Task: estimate the ML-r2SCAN+rVV10 result for amorphous Si68Zr27Al5 oxynitride with 19% N (remark: a learned potential made the glass).
Answer: Young's modulus 101 GPa